Compound, Space group, Theory, Worst-axis resistivity scaling figure of merit ρ0 × λ [×10⁻¹⁶ Ω m²]
Ca3La3SiGeO, Pm, ML-DFT (r2SCAN), 77
UFe2Ge2, I4/mmm, ML-DFT (r2SCAN), 20.2
Sr4Sc2Rh5, No. 10, ML-DFT (r2SCAN), 32.9
MnCo14Rh, Amm2, ML-DFT (r2SCAN), 11.4